Machine-learning estimates, not calculations

- tetragonal zirconia, Mn interstitial migration, q=+3: estimated r2SCAN migration barrier 2.1 eV
- zincblende gallium phosphide, Si interstitial migration, q=0: ML-estimated HSE06 migration barrier 0.87 eV
- SnO (space group P4/nmm), Mo migration by the interstitial mechanism, tetragonal, charge 0: estimated r2SCAN migration barrier 1.16 eV
- Sc2O3 (space group Ia-3), Mn migration by the interstitial mechanism, bixbyite, charge +1: estimated HSE06 migration barrier 0.96 eV
- SiC (space group F-43m), Y migration by the vacancy mechanism, 3C, on Si's site, paired with a vacancy of Si, charge 0: estimated r2SCAN migration barrier 4.97 eV
- bixbyite yttrium oxide, W interstitial migration, q=+1: ML-r2SCAN migration barrier 2 eV
- zincblende zinc sulfide, F interstitial migration, q=+1: ML-estimated r2SCAN migration barrier 1.34 eV
- fluorite-type calcium fluoride, V_F-mediated Cl_F diffusion, q=-1: ML-predicted HSE06 migration barrier 2.86 eV
- LiTaO3 (space group R3c), Be migration by the interstitial mechanism, rhombohedral, charge +2: surrogate r2SCAN migration barrier 1 eV
- rocksalt zirconium nitride, V_Zr-mediated Nb_Zr diffusion: ML-predicted r2SCAN migration barrier 4.49 eV
- ZnTe (space group F-43m), Pd migration by the interstitial mechanism, zinc-blende, charge +1: ML-r2SCAN migration barrier 0.26 eV
- Ga2O3 (space group C2/m), Se migration by the vacancy mechanism, β-phase, on O's site, paired with a vacancy of O, charge +2: ML-r2SCAN migration barrier 2.74 eV
- corundum alumina, V_O-mediated Br_O diffusion, q=+1: ML-predicted r2SCAN migration barrier 4.61 eV
- CdTe (space group F-43m), F migration by the interstitial mechanism, zinc-blende, charge +1: ML-predicted r2SCAN migration barrier 0.72 eV
- α-quartz germanium dioxide, Mn interstitial migration, q=+3: estimated r2SCAN migration barrier 0.38 eV
- ZnSe (space group F-43m), Ge migration by the interstitial mechanism, zinc-blende, charge -2: ML-r2SCAN migration barrier 0.94 eV
- hexagonal lanthanum oxide, Be interstitial migration, q=0: ML-estimated HSE06 migration barrier 1.1 eV
- zincblende boron arsenide, vanadium interstitial migration, q=+2: ML-r2SCAN migration barrier 2.73 eV